Surrogate-model predictions

With estimated r²SCAN+rVV10, we obtain for cubic PtSn2 (110) on an orthorhombic YF3 (111) substrate (remark: this method failed a lab check: work of separation) a work of separation per unit area of 0.4 J/m².
Calculations on tetragonal MoO2 (100) on a cubic Cs2PbCl6 (111) substrate with estimated r²SCAN+rVV10 (remark: this method failed a lab check: work of separation) yield a work of separation per unit area of 0.2 J/m².